According to ML-r²SCAN with HSE06's shift, a-SiNbON (25 at.% Si, 8.8 at.% Nb, 54.2 at.% O and 11.9 at.% N) (remark: a learned potential made the glass; this method failed a lab check) has an estimated optical band gap (Tauc) of 3.86 eV. According to ML-r²SCAN, orthorhombic Sc$_3$BiS$_6$ (No. 31) has a compression modulus of 66 GPa.